Ba2NiAlN3 (#12) was studied in ML-r²SCANh, where its enthalpy of formation equals -0.8 eV per atom.